Estimates for ideal, clean interfaces

Calculations on the YGe$_3$(010)/MgH$_2$(110) interface with ML-estimated r2SCAN+rVV10 (remark: this method failed a lab check: work of separation) yield a work of separation of 1.24 J/m2.

With ML-estimated r2SCAN+rVV10, we obtain for the TiCoSb(110)/XeF$_4$(10-2) interface a work of separation of 4.01 J/m2.

With ML-estimated r2SCAN+rVV10, we obtain for the β-W(111)/WN(0001) interface a work of separation of 6.72 J/m2.

With ML-estimated r2SCAN+rVV10, we obtain for ZrO2-ended cubic perovskite-type BaZrO$_3$(001) with a Mo(110) overlayer (remark: this method failed a lab check: a work of adhesion's change between two substrates) a work of separation of 1.44 J/m2.